Estimates from a network trained on simulations for real and hypothetical materials (not first-principles results).

With ML-r2SCAN meta-GGA, we obtain for tetragonal Sc2FeV (P4/mmm) a hydrostatic bulk modulus of 76 GPa.
With ML-r2SCAN meta-GGA, we obtain for tetragonal Li4Co3Mo2Rh3 (I4) a hydrostatic bulk modulus of 123 GPa.
With ML-r2SCAN meta-GGA, we obtain for orthorhombic Cu2SiS2Se (Cmc2_1) a hydrostatic bulk modulus of 82 GPa.
Calculations on triclinic C6H18Cl2N2O2 (P-1) with ML-r2SCAN+rVV10 yield a hydrostatic bulk modulus of 15 GPa.
Calculations on monoclinic Fe8Pt2In (C2/m) with ML-r2SCAN meta-GGA yield a hydrostatic bulk modulus of 167 GPa.
Calculations on monoclinic K3Hf2TaN6 (C2/m) with ML-r2SCAN meta-GGA yield a hydrostatic bulk modulus of 120 GPa.
Calculations on rhombohedral LaNi2Ag (R-3m) with ML-r2SCAN meta-GGA yield a hydrostatic bulk modulus of 91 GPa.
Calculations on NbCoRu2 (P4/mmm) with ML-r2SCAN meta-GGA yield a hydrostatic bulk modulus of 254 GPa.
With ML-r2SCAN+rVV10, we obtain for tetragonal Ag2AlSiS4 (I-4) a hydrostatic bulk modulus of 63 GPa.
With ML-r2SCAN meta-GGA, we obtain for CaNi2Sb2 (C2/m) a hydrostatic bulk modulus of 78 GPa.
Calculations on Ba4As2O4S5 (P1) with ML-r2SCAN meta-GGA yield a hydrostatic bulk modulus of 38 GPa.
With ML-r2SCAN+rVV10, we obtain for SrSnBi2 (C2/c) a hydrostatic bulk modulus of 37 GPa.
With ML-r2SCAN meta-GGA, we obtain for monoclinic Zr25Te48 (P2/m) a hydrostatic bulk modulus of 26 GPa.
With ML-r2SCAN meta-GGA, we obtain for Pd2Ba (Pnma) a hydrostatic bulk modulus of 68 GPa.
With ML-r2SCAN meta-GGA, we obtain for Ra2B6O11 (Pnnm) a hydrostatic bulk modulus of 69 GPa.
With ML-r2SCAN meta-GGA, we obtain for rhombohedral V3W5 (R-3m) a hydrostatic bulk modulus of 275 GPa.